Estimates, from a fitted model

# ML-estimated maximum zone-centre phonon frequency [cm^-1]; ML-estimated compression modulus [GPa]
Be2Nd2O5 | 850, 163
SrIr0.15Pt0.85O3 | 670, 150
Mg2As0.26V1.74O7 | 990, 94
K2TeSe4 | 240, 16.8
Rb2MnBr4 | 180, 15.5
ZrNb4Mo4O24 | 1000, 52
Ge3Ru | 290, 134
Li14Cr2P8Se | 480, 43.5
Cs8Sb6O19 | 770, 39.8
KCd4P3O12 | 1100, 84
KCo2O5 | 790, 51
NaPd3Cl4 | 340, 31.3
K4Hg3F10 | 420, 46.0
CeFeAsS | 330, 80
Sr3GaB3O9 | 1300, 88
CaPd2Al2 | 320, 96